Crystal & Symmetry & Case & Method & Remark & Ionization potential [eV] \\
\hline
Ba₂GeO₄ (barium orthogermanate) & I4/mmm & (110) face, from the bulk band edges & ML-r²SCAN & - & 5.41 \\
(131)-oriented Y₂InO₄Br surface & Cmcm & from the bulk band edges & ML-HSE & - & 7.06 \\
YSc2AlS6 & R3 & (10-14) surface, from the bulk band edges & ML-HSE & - & 6.74 \\
(120)-oriented Ca₂SnB₄S₉ surface & Ama2 & from the bulk band edges & ML-r²SCAN & - & 6.03 \\
NaAs & P212121 & (011) surface, from the bulk band edges & ML-HSE & - & 3.09 \\
(010)-oriented Ca₂SO₄ surface & Pbca & from the bulk band edges & ML-r2SCAN+U & - & 5.77 \\
Ba7Ca7Cu4O18 & Amm2 & (100) surface, from the bulk band edges & ML-r²SCAN & - & 2.77 \\
(001)-oriented LiCuNp₂O₂Te₂ surface & P-4m2 & from the bulk band edges & ML-HSE & - & 4.19 \\
(0001)-oriented Ba₃Sc₄O₉ surface & R-3 & from the bulk band edges & ML-r²SCAN & - & 2.22 \\
(100)-oriented MnW₂Se₂S₄ surface & Pc & from the bulk band edges & ML-HSE & - & 5.55 \\
(011)-oriented C₁₁H₁₆O₃ surface & C222₁ & from the bulk band edges & ML-r²SCAN & - & 5.81 \\
(01-12)-oriented BaZn(CO₃)₂ surface & R-3 & from the bulk band edges & ML-r²SCAN & - & 7.02 \\
SnNb(VO4)3 & R3c & (11-20) surface, from the bulk band edges & ML-r²SCAN & - & 9.90 \\
NaBaLaBr6 & P-31c & (20-21) surface, from the bulk band edges & ML-r2SCAN+rVV10 & - & 7.52 \\
(10-1)-oriented AgMgPO₄ surface & P-1 & from the bulk band edges & ML-r2SCAN+U & - & 6.23 \\
Li2MgCdGaAsO7 & R3m & (11-20) surface, from the bulk band edges & ML-r²SCAN & - & 6.24 \\
MgAs2N4 & R-3 & (10-11) surface, from the bulk band edges & ML-HSE & - & 6.87 \\
(10-3)-oriented CsY₆Sc₃O₁₄ surface & P2₁ & from the bulk band edges & ML-r²SCAN & - & 5.53 \\
FeAsO₄ (ferric arsenate) & Cmcm & (112) face, from the bulk band edges & ML-r2SCAN+U & - & 8.26 \\
Sc3CuO2S3 & Pnma & (100) surface, from the bulk band edges & ML-HSE & - & 5.49 \\
(201)-oriented La₂Rh₄O₉ surface & C2 & from the bulk band edges & ML-r²SCAN & - & 4.41 \\
YSF & P-1 & (102) surface, from the bulk band edges & ML-HSE & - & 6.57 \\
Cs2GeSe4 & C2/m & (11-1) surface, from the bulk band edges & ML-r2SCAN+rVV10 & - & 4.47 \\
(301)-oriented trirutile-type nickel tantalate surface & - & from the bulk band edges & ML-HSE & - & 8.51 \\
(10-12)-oriented Sr₂MgAlN₃ surface & P6₃mc & from the bulk band edges & ML-HSE & - & 2.75 \\
(100)-oriented C₆H₆Cl₂FeB₂S₂ surface & C2/c & from the bulk band edges & ML-r2SCAN+rVV10 & - & 4.42 \\
C4H6DyFO6 & C2/m & (20-1) surface, from the bulk band edges & ML-HSE & 4f levels left out & 8.35 \\
Li2ZnSnSe4 & Pc & (110) surface, from the bulk band edges & ML-r2SCAN+rVV10 & - & 6.16 \\
Li₂O (lithium oxide) & Pn-3m & (221) face, from the bulk band edges & ML-HSE & - & 4.67 \\
(010)-oriented Ca₆Te₅S surface & C2/m & from the bulk band edges & ML-HSE & - & 4.93 \\
(011)-oriented Li₇SbTe₂ surface & Imm2 & from the bulk band edges & ML-HSE & - & 3.93 \\
(001)-oriented Lu₂AlBO₆ surface & P-42m & from the bulk band edges & ML-HSE & - & 6.56 \\